Estimates, from a fitted model

# ML-estimated low-frequency dielectric constant; ML-estimated mean atomic volume [Å³]; ML-estimated modulus of compression [GPa]; ML-estimated melting point [K]; ML-estimated optical dielectric constant
Al<sub>0.85</sub>B<sub>0.15</sub>N is 9.6 10.01 213 2146 4.15
AgSb<sub>0.3</sub>V<sub>0.7</sub>O<sub>3</sub> is 11.4 13.18 71 1022 4.64
Sr<sub>2</sub>PrNbO<sub>6</sub> is 32.6 14.69 130 2461 4.31
ErCd<sub>4</sub>B<sub>3</sub>O<sub>10</sub> is 11.7 11.78 124 1528 3.36
R-3 CuSiF6 is 4.73 11.58 27.4 758 1.99
CrZnMoO<sub>6</sub> is 16.1 11.51 110 1264 5.4
Sr<sub>2</sub>Zn<sub>2</sub>Si<sub>2</sub>TeO<sub>10</sub> is 11.7 13.42 86 1475 3.11
Co<sub>0.69</sub>Zn<sub>0.31</sub>O is 14.8 10.01 170 1746 4.74